To the reader: each result here is what a machine-learned model estimates the named functional would give, not a calculation or measurement. Some random noise has been added.

Based on surrogate r2SCAN, the bulk-to-interface transfer energy (dopant energy at the best interface site minus that in the semiconductor) for the Nb5Si3/SiGe(001) heterointerface hosting an interstitial hydrogen atom (remark: an idealized interface) is estimated at -1.8 eV.
For the segregation energy (energy change on moving the dopant from inside the semiconductor to its most stable interface site) for one arsenic atom in place of a host Si atom placed at the NbGe2 (CrSi2 type)-on-Si(111) interface (remark: an idealized interface), the surrogate r2SCAN value is -0.8 eV.
For a single chromium interstitial at the interface of SiGe(110) with an overlayer of Mg (remark: an idealized interface), the surrogate r2SCAN bulk-to-interface segregation energy is about -1.1 eV.
The short answer is that the surrogate r2SCAN best-site segregation energy (interface minus semiconductor interior) for the iron interstitial at an interface site in the HfGe2/Si(110) stack (remark: an idealized interface) is about -2.0 eV.
Method: surrogate r2SCAN; property: segregation energy; structure: an interstitial niobium atom at an interface site in the LaB6/Si(001) stack (remark: an idealized interface); value: -2.0 eV.
For the GdSi2/Si(110) heterointerface hosting an interstitial titanium atom (remark: an idealized interface), we find the surrogate r2SCAN segregation energy per atom (most stable interface position minus a position inside the semiconductor) to be -1.77 eV.
In surrogate r2SCAN, the interface segregation energy (referenced to the dopant inside the semiconductor, negative if the best interface site attracts it) associated with a single silver interstitial at the plane of contact between WB and Si(110) (remark: an idealized interface) is about -2.3 eV.
Evaluating the segregation energy (final minus initial energy as the dopant leaves the semiconductor interior for the best interface site) for one cobalt atom in an interstitial position sitting between the Cr (bcc) film and the Ge(111) surface (remark: an idealized interface) with surrogate r2SCAN gives about -2.4 eV.
The surrogate r2SCAN value of the segregation energy per dopant atom for ruthenium at an interstitial site at the MnSi/SiGe(001) interface (remark: an idealized interface) is -2.0 eV.
Surrogate r2SCAN predicts the segregation energy (negative when the best interface site is more stable than a site inside the semiconductor) for phosphorus on a host lattice site at the interface that Si(001) forms with W (remark: an idealized interface) to be -0.8 eV.
The table lists the surrogate r2SCAN segregation energy (dopant energy at the best interface site minus that inside the semiconductor) for silver at an interstitial site in the interfacial region of ScCu (relaxed from COD 1523972)/Si(001) (remark: an idealized interface) as -2.2 eV.
Property: solute segregation energy (energy with the dopant at its preferred interface site less that with it in the semiconductor); system: an extra titanium atom between lattice sites where C49-TiSi2 meets Ge(110) (remark: an idealized interface); surrogate r2SCAN value: -2.7 eV.
Surrogate r2SCAN interfacial dopant segregation energy for aluminum on a host lattice site located at the Si(111)/Zr2Si boundary (remark: an idealized interface): about -1.4 eV.
The predicted segregation energy (best interface site versus semiconductor bulk, negative values favour pile-up) for a single nickel interstitial in the interfacial region of GdSi (FeB type)/Si(110) (remark: an idealized interface), using surrogate r2SCAN, is -1.79 eV.
Note on the arsenic-on-Ge substitution located at the Ge(001)/Y boundary (remark: an idealized interface): interface segregation energy (lowest-energy interface site minus semiconductor bulk site) with surrogate r2SCAN is -1.6 eV.
Surrogate r2SCAN | the S_i defect at an interface site in the a-Al0.6Nd0.4O1.5/Si(001) stack (remark: an idealized interface; a learned potential made the glass) | interface segregation energy | -2.58 eV
Surrogate r2SCAN puts the segregation energy (energy change on moving the dopant from inside the semiconductor to its most stable interface site) for the titanium interstitial at the interface that Si(111) forms with Ca2N (remark: an idealized interface) at about -0.9 eV.
We consider germanium on the Si sublattice where Mg meets Si(110) (remark: an idealized interface), for which the surrogate r2SCAN segregation energy (dopant energy at the best interface site minus that inside the semiconductor) is about -0.5 eV.
